A fitted model's guesses (not calculations).

ML-r²SCAN+rVV10 gives amorphous Hf59Ta16Al13Sc12 oxide (remark: a learned potential made the glass) a density of 8.07 g/cm³.

ML-r²SCAN+rVV10 predicts that 17.6Ta2O5·30.6HfO2·28.2TiO2·23.5ZrO2 glass (remark: a learned potential made the glass) has a density of 6.96 g/cm³.

ML-r²SCAN+rVV10 gives 29.4Y2O3·21.4Al2O3·41.3ZrO2·7.9B2O3 glass (remark: a learned potential made the glass) a density of 4.59 g/cm³.

ML-r²SCAN+rVV10 predicts that amorphous Fe54Ge46 oxide (remark: a learned potential made the glass) has a density of 4.54 g/cm³.

ML-r²SCAN+rVV10 predicts that amorphous Ta92Al8 oxide (remark: a learned potential made the glass) has a density of 7.22 g/cm³.

ML-r²SCAN+rVV10 predicts that Si0.76Ca0.2Zr0.04O0.491N0.873 glass (remark: a learned potential made the glass) has a density of 3.02 g/cm³.

ML-r²SCAN+rVV10 gives Ge28Te45S27 glass (remark: a learned potential made the glass) a density of 4.51 g/cm³.

ML-r²SCAN+rVV10 predicts that As36Te25Se33S6 glass (remark: a learned potential made the glass) has a density of 4.73 g/cm³.

ML-r²SCAN+rVV10 gives (GeO2)0.93(HfO2)0.07 glass (remark: a learned potential made the glass) a density of 3.95 g/cm³.

ML-r²SCAN+rVV10 gives Ge37Si8Se55 glass (remark: a learned potential made the glass) a density of 4.42 g/cm³.

ML-r2SCAN meta-GGA gives amorphous Ir60Fe19Nb13B8 (remark: a learned potential made the glass) a density of 14.74 g/cm³.

ML-r²SCAN+rVV10 gives 36.1Ta2O5·63.9ZrO2 glass (remark: a learned potential made the glass) a density of 6.85 g/cm³.

ML-r²SCAN+rVV10 gives Si0.67B0.19Al0.08Ca0.06O0.775N0.687 glass (remark: a learned potential made the glass) a density of 2.61 g/cm³.

ML-r²SCAN+rVV10 predicts that amorphous Al52Si48 oxynitride with 19% N (remark: a learned potential made the glass) has a density of 2.83 g/cm³.

ML-r²SCAN+rVV10 gives B0.93Ba0.07O0.687N0.518 glass (remark: a learned potential made the glass) a density of 2.42 g/cm³.

ML-r²SCAN+rVV10 gives 62Y2O3·38P2O5 glass (remark: a learned potential made the glass) a density of 4.33 g/cm³.